Estimated by a model fitted to DFT

Within ML-r²SCAN+rVV10, Cmcm Pd3Te2(010) on P-3m1 BaMg2As2(0001) (remark: this method failed a lab check: work of separation) is found to have an ideal work of separation (W_sep) of 1.36 J m-2. Ra(110) [Im3̄m] on top of LuIr₂(100) [Fd3̄m] was studied in ML-r²SCAN+rVV10, where its ideal work of separation (W_sep) equals 2.13 J m-2. Pt₂Si(112) [I4/mmm] on top of VB₂(101̄1) [P6/mmm] was studied in ML-r²SCAN+rVV10, where its ideal work of separation (W_sep) equals 2.88 J m-2. P4/nmm PaAs2(001) on P42/mnm MgSb2O6(001) was studied in ML-r²SCAN+rVV10 (remark: this method failed a lab check: work of separation), where its ideal work of separation (W_sep) equals 3.12 J m-2. Within ML-r²SCAN+rVV10, BaH₂(001) [Pnma] on top of YNiBi(100) [F4̄3m] is found to have an ideal work of separation (W_sep) of 1.24 J m-2. Nb(110)/La-ended La₂SiO₅(010) was studied in ML-r²SCAN+rVV10 (remark: this method failed a lab check: a work of adhesion's change between two substrates), where its separation work equals 1.5 J m-2. PaAs(100) [Fm3̄m] on top of LaTe(100) [Fm3̄m] was studied in ML-r²SCAN+rVV10, where its ideal work of separation (W_sep) equals 1.04 J m-2. Within ML-r²SCAN+rVV10, Pnma IrGe(011) on Cmc21 Zn2PN3(100) (remark: this method failed a lab check: work of separation) is found to have an ideal work of separation (W_sep) of 1.64 J m-2. Within ML-r²SCAN+rVV10, Pnnm RuAs2(101) on Fm-3m LiI(100) is found to have an ideal work of separation (W_sep) of 0.44 J m-2. TlAsS₂(001) [P2₁/c] on top of CsCl(110) [Pm3̄m] was studied in ML-r²SCAN+rVV10, where its ideal work of separation (W_sep) equals 0.28 J m-2. P63/mmc Be(10-10) on P6/mmm ThNi2(10-10) was studied in ML-r²SCAN+rVV10, where its ideal work of separation (W_sep) equals 4.44 J m-2. Within ML-r²SCAN+rVV10, Pb(111)/B-ended NbB₂(0001) (remark: this method has passed no lab check, and failed one on pairs that react) is found to have a separation work of 1.66 J m-2. AlPO₄(0001) [P3₁21] on top of SrCaSi(001) [Pnma] was studied in ML-r²SCAN+rVV10, where its ideal work of separation (W_sep) equals 2.23 J m-2. Within ML-r²SCAN+rVV10, NbRh₃(110) [Pm3̄m] on top of CaCN₂(112̄0) [R3̄m] (remark: this method failed a lab check: work of separation) is found to have an ideal work of separation (W_sep) of 1.28 J m-2. Ta₃Al₂C(110) [P4₁32] on top of BaMgF₄(010) [Cmc2₁] was studied in ML-r²SCAN+rVV10 (remark: this method failed a lab check: work of separation), where its ideal work of separation (W_sep) equals 0.83 J m-2. CaZn₂P₂(101̄1) [P3̄m1] on top of NaNO₃(112̄0) [R3̄c] was studied in ML-r²SCAN+rVV10, where its ideal work of separation (W_sep) equals 0.64 J m-2. CaWO₄(001) [I4₁/a] on top of BN(110) [F4̄3m] was studied in ML-r²SCAN+rVV10, where its ideal work of separation (W_sep) equals 1.09 J m-2. Within ML-r²SCAN+rVV10, P4/mmm TiAlN2(001) [rock salt (100)] on R3m InSe(0001) (remark: this method failed a lab check: work of separation) is found to have an ideal work of separation (W_sep) of 0.83 J m-2. AuZn(110) [Pm3̄m] on top of GdVO₄(100) [I4₁/amd] was studied in ML-r²SCAN+rVV10 (remark: this method failed a lab check: work of separation), where its ideal work of separation (W_sep) equals 0.67 J m-2. Within ML-r²SCAN+rVV10, LaCu₂(101̄1) [P6/mmm] on top of BiOCl(001) [P4/nmm] (remark: this method failed a lab check: work of separation) is found to have an ideal work of separation (W_sep) of 0.66 J m-2. W(110) [Im3̄m] on top of Ru₂B₃(101̄1) [P6₃/mmc] was studied in ML-r²SCAN+rVV10, where its ideal work of separation (W_sep) equals 5.55 J m-2. Within ML-r²SCAN+rVV10, Ni₂Si(100) [Pnma] on top of YMg(110) [Pm3̄m] is found to have an ideal work of separation (W_sep) of 3.63 J m-2. Within ML-r²SCAN+rVV10, InS(010) [Pnnm] on top of CaZn₂P₂(0001) [P3̄m1] is found to have an ideal work of separation (W_sep) of 0.65 J m-2. MoO₂(001) [P4₂/mnm] on top of Nb₃Al₂C(100) [P4₁32] was studied in ML-r²SCAN+rVV10, where its ideal work of separation (W_sep) equals 3.21 J m-2.